{"compound": "amorphous Cu74Ti26 oxide", "method": "ML-r2SCAN+rVV10", "remark": "a learned potential made the glass", "Young's modulus [GPa]": 86}
{"compound": "a-Ag0.1Si0.9", "method": "ML-r2SCAN+rVV10", "remark": "a learned potential made the glass", "Young's modulus [GPa]": 97}
{"compound": "a-Al2O3-BaO-SiO2-HfO2 (24.2 mol% Al2O3, 19.9 mol% SiO2 and 18.6 mol% HfO2, balance BaO)", "method": "ML-r2SCAN+rVV10", "remark": "a learned potential made the glass", "Young's modulus [GPa]": 73}
{"compound": "a-TiO2-WO3-HfO2 (26 mol% WO3 and 23 mol% HfO2, balance TiO2)", "method": "ML-r2SCAN+rVV10", "remark": "a learned potential made the glass", "Young's modulus [GPa]": 88}
{"compound": "a-Te72As18Se10", "method": "ML-r2SCAN+rVV10", "remark": "a learned potential made the glass", "Young's modulus [GPa]": 18.5}
{"compound": "amorphous Zr43W24Cu16Si17", "method": "ML-r²SCAN", "remark": "a learned potential made the glass; the modulus is about 15% above a fully relaxed glass's", "Young's modulus [GPa]": 123}
{"compound": "a-Se62As28Ag10", "method": "ML-r2SCAN+rVV10", "remark": "a learned potential made the glass", "Young's modulus [GPa]": 19.7}
{"compound": "a-Se64Zr36", "method": "ML-r2SCAN+rVV10", "remark": "a learned potential made the glass", "Young's modulus [GPa]": 50.3}